{"compound": "Ba2MgAs2", "space_group": "Cmc21, orthorhombic", "system": "Al_Mg", "method": "ML-r²SCAN+rVV10 with HSE06 band edges", "remark": "further charges may be stable", "(+/0) thermodynamic transition level above the valence band edge [eV]": 1.46}
{"compound": "CuZnGaSe3", "space_group": "Cm, monoclinic", "system": "Al_Zn", "method": "ML-hybrid DFT (HSE06)", "remark": "further charges may be stable", "(+/0) thermodynamic transition level above the valence band edge [eV]": 1.18}
{"compound": "SrZnF4", "space_group": "I41/a", "system": "Zr on F's site", "method": "ML-hybrid DFT (HSE06)", "remark": "further charges may be stable", "(+/0) thermodynamic transition level above the valence band edge [eV]": 5.52}
{"compound": "ordered SrSe0.25S0.75", "space_group": "P-43m, cubic", "system": "Gd_Sr", "method": "ML-r²SCAN with HSE06 band edges", "remark": "further charges may be stable; 4f levels left out", "(+/0) thermodynamic transition level above the valence band edge [eV]": 3.45}
{"compound": "CdZn4O5", "space_group": "I-4m2", "system": "O vacancy", "method": "ML-DD-RSH-CAM", "remark": "further charges may be stable", "(+/0) thermodynamic transition level above the valence band edge [eV]": 2.32}
{"compound": "Ca8As2S5", "space_group": "Cmc21, orthorhombic", "system": "V_S", "method": "ML-hybrid DFT (HSE06)", "remark": "further charges may be stable", "(+/0) thermodynamic transition level above the valence band edge [eV]": 1.34}
{"compound": "AlNbO4", "space_group": "R-3", "system": "interstitial Nb", "method": "ML-hybrid DFT (HSE06)", "remark": "further charges may be stable", "(+/0) thermodynamic transition level above the valence band edge [eV]": 4.68}
{"compound": "Sr4AlNbO8", "space_group": "P21/c, monoclinic", "system": "La_Sr", "method": "ML-hybrid DFT (HSE06)", "remark": "further charges may be stable", "(+/0) thermodynamic transition level above the valence band edge [eV]": 4.04}
{"compound": "BeZn3Se4", "space_group": "Pmn21", "system": "Se on Be's site", "method": "ML-hybrid DFT (HSE06)", "remark": "further charges may be stable", "(+/0) thermodynamic transition level above the valence band edge [eV]": 0.58}
{"compound": "BaCuScS3", "space_group": "Cmcm, orthorhombic", "system": "F_S", "method": "ML-hybrid DFT (HSE06)", "remark": "further charges may be stable", "(+/0) thermodynamic transition level above the valence band edge [eV]": 1.75}
{"compound": "Mg2ZnO2S", "space_group": "Cmc21, orthorhombic", "system": "Cr_Zn", "method": "ML-r²SCAN with HSE06 band edges", "remark": "further charges may be stable", "(+/0) thermodynamic transition level above the valence band edge [eV]": 2.59}
{"compound": "ordered MgSe0.8S0.2", "space_group": "Immm, orthorhombic", "system": "Fe_Mg", "method": "ML-r²SCAN with HSE06 band edges", "remark": "further charges may be stable", "(+/0) thermodynamic transition level above the valence band edge [eV]": 0.74}
{"compound": "Si2Se3S", "space_group": "Cm", "system": "N on Se's site", "method": "ML-hybrid DFT (HSE06)", "remark": "further charges may be stable", "(+/0) thermodynamic transition level above the valence band edge [eV]": 0.30}
{"compound": "CuGa2AsSe2", "space_group": "I-4m2, tetragonal", "system": "F_Se", "method": "ML-hybrid DFT (HSE06)", "remark": "further charges may be stable", "(+/0) thermodynamic transition level above the valence band edge [eV]": 0.84}
{"compound": "MgSe", "space_group": "Fm-3m", "system": "Mn on Se's site", "method": "ML-hybrid DFT (HSE06)", "remark": "further charges may be stable", "(+/0) thermodynamic transition level above the valence band edge [eV]": 1.76}
{"compound": "Sr2TiO4 (strontium orthotitanate)", "space_group": "I4/mmm, tetragonal", "system": "Rh_Ti", "method": "ML-r²SCAN with HSE06 band edges", "remark": "further charges may be stable", "(+/0) thermodynamic transition level above the valence band edge [eV]": 1.40}